MnO6V3 [P1] by ML-r²SCAN+U => magnetization M 0.030 μ_B/atom
Ca2In5Ga3 [Ibam] by ML-r²SCAN => daylight transmittance of a 10 nm film 13.2 %
Au3Ge8 [C2/m] by ML-r²SCAN => real part of the dielectric function at 633 nm 3.7
Fe4Hf3Mg5Sc3 [P1] by ML-r²SCAN => optical reflectivity R at 650 nm 56.0 %
Au7FeSn5Ti3 [P6_3/mcm] by ML-r²SCAN => absorptive part of the interband relative permittivity at 1 eV 47.4
GdNi2Si3 [P6/mmm] by ML-r²SCAN => absorptive part of the interband relative permittivity at 5 eV 11.3
Ti6Sn2O [I4/mmm] by ML-r²SCAN => Fermi-level density of states 0.68 per eV per atom
Ca2Sb2Zn [P2_1/c] by ML-r²SCAN+rVV10 shifted to the HSE06 gap => estimated onset–gap separation (E_onset − E_gap) 0.541 eV
Ca2N11Si6Ta [P4bm] by ML-HSE06 => estimated minimum vertical gap between the valence and conduction bands 3.99 eV
Sb6ZnZr [P4/mmm] by ML-r²SCAN => N(EF) with SOC 0.484 per eV per atom
Al4Ga13Ge9Mg7V3 [C2] by ML-r²SCAN => C33 148 GPa
AlCl2F [Immm], at 300 K by ML-r²SCAN+rVV10 => 100 × κC/(κP + κC) 1.3
Ga4Si [I4/m] by ML-r²SCAN => resistivity–mean free path product along the worst axis 6.5 ×10⁻¹⁶ Ω m²
PtRhRu2 [Pmma] by ML-r²SCAN => ΔEf with SOC -0.01 eV atom⁻¹
As2BiO14ScY4 [P-1] by ML-r²SCAN => estimated volume deformation potential of the band gap aV -2.88 eV
BiIr2Pt [P4/mmm] by ML-r²SCAN => C44 33.1 GPa